| formula | space group | functional | energy of formation [eV per atom] |
|---|---|---|---|
| cubic Cl6Hg2RuV | I-43m, #217 | ML-r2SCAN+U+rVV10 | -0.88 |